Sc2Te2Se (space group R-3m) by ML-r²SCAN+rVV10 shifted to the HSE06 gap → refractive index at 589 nm (across c) 4.02
AsTeBr (space group P3m1, #156) by ML-r²SCAN+rVV10 shifted to the HSE06 gap → refractive index at 589 nm (across c) 5.11